Learned estimates of DFT results for possibly hypothetical materials (not simulated directly):

Q: What does ML-r2SCAN with HSE06 band edges give for P(Ga) in rhombohedral ordered Al0.5Ga0.5P [R3m, #160] (in the growth that favours it most) (remark: further charges may be stable)?
A: The formation energy with Fermi level in mid gap is 1.82 eV.